According to ML-r2SCAN+rVV10 with HSE06 band edges, tetragonal Zn₃P₂(001) covered by trigonal TiTe₂(0001) (remark: this method failed a lab check) has an electron barrier of 1.16 eV.